Formula	Space group	Functional	Cohesive energy with spin-orbit coupling [eV/atom]
SrScIr2	R3m	ML-r2SCAN	5.21